Estimated by a model fitted to DFT

wurtzite AlN (P63mc), nearest-neighbour configuration of a single Y atom replacing Al and a single La atom replacing Al
functional: ML-HSE06
remark: shallow levels aren't counted
transition level above valence band (+2/+1): 0.05 eV